Estimates for ideal, clean interfaces

surrogate r²SCAN+rVV10 gives P6_3/mmc Cd(0001)/P6_3mc BeO(0001)B (remark: this method failed a lab check: work of separation) a work of separation of 0.62 J/m^2.

surrogate r²SCAN+rVV10 predicts that P63/mmc Hf3Al3C5(0001) on R-3 MgTiO3(0001) (remark: this method failed a lab check: work of separation) has a work of separation of 2.19 J/m^2.

surrogate r²SCAN+rVV10 gives Fm-3m Pd(110)/P6_3/mmc LaSeF(10-10) (remark: this method failed a lab check: work of separation) a work of separation of 0.68 J/m^2.

surrogate r²SCAN+rVV10 predicts that Cmcm YGe3(010)/Pm-3m YMg(100) has a work of separation of 3.83 J/m^2.